Surrogate-model predictions

β-Ga₂O₃, nitrogen–oxygen defect pair (N_O–Oᵢ) by ML-predicted hybrid DFT (HSE06) → association energy (positive = bound) for N_O•• + Oᵢ• → (N_O-Oᵢ)••• 1.64 eV
zinc-blende GaP (space group F-43m), O on P's site next to W on Ga's site by surrogate hybrid DFT (HSE06) (remark: shallow levels aren't counted) → E(0/-1) - E_VBM 1.85 eV
MgO (space group No. 225), Asᵢ migration, rock-salt, q=0 by ML-estimated hybrid DFT (HSE06) → migration barrier 0.63 eV
InGaAs₂ (space group No. 115), Feᵢ migration, ordered zinc-blende, q=0 by ML-estimated DFT (r2SCAN) → migration barrier 0.29 eV
corundum (Al₂O₃), fluorine–potassium defect pair (Fᵢ–Kᵢ) by ML-hybrid DFT (HSE06) (remark: shallow levels aren't counted) → E(0/-2) - E_VBM 8.02 eV
Sc₂O₃ (space group No. 206), Taᵢ migration, bixbyite, q=+3 by ML-hybrid DFT (HSE06) → migration barrier 2.19 eV
tetragonal SrTiO₃, aluminum–iron defect pair (Al_Sr–Fe_Ti) by ML-estimated hybrid DFT (HSE06) → association energy (positive = bound) for neutral pair from neutral constituents 2.53 eV
zinc-blende SiGe (space group No. 216), beryllium–niobium defect pair (Be_Ge–Nb_Ge), ordered alloy phase by surrogate hybrid DFT (HSE06) → association energy (positive = bound) for Be_Ge′′ + Nb_Ge• → (Be_Ge-Nb_Ge)′ 0.69 eV
2H-MoS₂, iron–hafnium defect pair (Fe_Mo–Hf_Mo) by ML-estimated hybrid DFT (HSE06) (remark: shallow levels aren't counted) → E_CBM - E(-1/-2) 0.75 eV
zinc-blende ZnS (space group No. 216), scandium–titanium defect pair (Sc_Zn–Ti_Zn) by ML-predicted hybrid DFT (HSE06) → association energy (positive = bound) for n-type limit, E_F = E_c 0.22 eV
α-quartz SiO₂, aluminum–nitrogen defect pair (Al_Si–Nᵢ) by estimated hybrid DFT (HSE06) → association energy (positive = bound) for p-type limit, E_F = E_v 1.77 eV
TaC (space group Fm-3m), vanadium migration by the vacancy mechanism, rock-salt, on C's site, paired with a vacancy of C by ML-estimated DFT (r2SCAN) → migration barrier 3.96 eV
α-GaN, manganese–zinc defect pair (Mn_Ga–Zn_Ga) by surrogate hybrid DFT (HSE06) (remark: shallow levels aren't counted) → E(0/-1) - E_VBM 1.33 eV
4H-SiC (space group P63mc), interstitial Cl next to interstitial Si by ML-predicted hybrid DFT (HSE06) → association energy (positive = bound) for Clᵢ′ + Siᵢ× → (Clᵢ-Siᵢ)′ 1.67 eV
anatase TiO2 (space group I41/amd), Hf on Ti's site next to interstitial N by ML-estimated hybrid DFT (HSE06) → association energy (positive = bound) for Hf_Ti× + Nᵢ× → (Hf_Ti-Nᵢ)× 0.04 eV
wurtzite BeO (space group No. 186), fluorine–cobalt defect pair (F_O–Coᵢ) by ML-hybrid DFT (HSE06) → association energy (positive = bound) for F_O• + Coᵢ′ → (F_O-Coᵢ)× 2.48 eV